1. tetragonal Mg<sub>5</sub>Cr<sub>4</sub>Al [P4/mmm, No. 123]: ML-r2SCAN interband ε2 (1.25 eV) 34.3
2. a-Ta<sub>2</sub>O<sub>5</sub>-ZrO<sub>2</sub>-SiO<sub>2</sub>-Al<sub>2</sub>O<sub>3</sub> (molar ratio 29.5:34.2:28.8:7.5): ML-r2SCAN+rVV10 (remark: a learned potential made the glass) mean coordination of the cations 5.28
3. rhombohedral Mg<sub>2</sub>Ti<sub>5</sub>N<sub>3</sub> [R-3m, No. 166]: ML-r2SCAN Poisson ratio 0.240
4. RbLaCaSe3 [Cmcm]: ML-r2SCAN+rVV10 and r2SCAN hole Frohlich coupling 3.6
5. Sr3Cu2Si5SnPt [Cm]: ML-r2SCAN wavelength (dip in reflectance) 555 nm
6. Pd8W7S14 [P3]: ML-r2SCAN+rVV10 cohesive energy 5.29 eV/atom
7. SiScF6 [P-1]: ML-r2SCAN Young's modulus 46.1 GPa
8. tetragonal ordered Cd<sub>0.75</sub>Hg<sub>0.25</sub>Te [I-42m, No. 121]: ML-r2SCAN+rVV10 highest longitudinal phonon frequency at gamma 161 cm-1
9. tetragonal YRh<sub>2</sub>Ge [P4/mmm, No. 123]: ML-r2SCAN formation energy with spin-orbit coupling -0.80 eV/atom
10. trigonal SeMg<sub>2</sub>BiSb [P3m1, No. 156]: ML-r2SCAN+SOC conduction spin splitting coefficient α 0.7078 eV Å
11. monoclinic Y<sub>2</sub>SnGa<sub>3</sub> [Cm, No. 8]: ML-r2SCAN rms Fermi velocity 5.37 ×10⁵ m/s
12. tetragonal SrMgPF [P4/nmm, No. 129], at 300 K: ML-r2SCAN median lifetime (heat carriers) 6.5 ps
13. monoclinic As<sub>2</sub>Te<sub>3</sub>(100) covered by hexagonal YSi<sub>2</sub>(10-10): ML-r2SCAN+rVV10 with HSE06 band edges (remark: this method failed a lab check) hole barrier 0.44 eV
14. Al3Zn9Ni3Pt8 [P2/m]: ML-r2SCAN lowest plasmon 16.0 eV
15. orthorhombic V<sub>5</sub>Mo<sub>2</sub>P<sub>2</sub>O<sub>16</sub> [Cmc2<sub>1</sub>, No. 36]: ML-r2SCAN+U lead of parallel spins over the best other order -11 meV per magnetic atom
16. tetragonal CrNi<sub>9</sub>Zn<sub>2</sub> [P4/mmm, No. 123]: ML-r2SCAN lowest plasmon 11.2 eV